Estimated by a model fitted to DFT

## tetragonal VNi₃(001)/trigonal Sc₂C(10-10) junction
surrogate r2SCAN+rVV10 results
work of interfacial separation: 3.1 J m-2

## Sr(111) on ReB2(10−10) (rhenium diboride structure)
surrogate r2SCAN+rVV10 results
remark: this method has passed no lab check, and failed one on pairs that react
work of separation (WoS): 2.5 J m-2